# ML estimates for real and hypothetical materials (not simulated directly)

When the (001) surface plane of Rb2ThSe3 [P21/m] is calculated with ML-r2SCAN+rVV10, the ionization potential is 2.97 eV.
When La6PdCd2 [P-62m] is calculated with ML-r2SCAN+rVV10, the plasma frequency is 2.25 eV.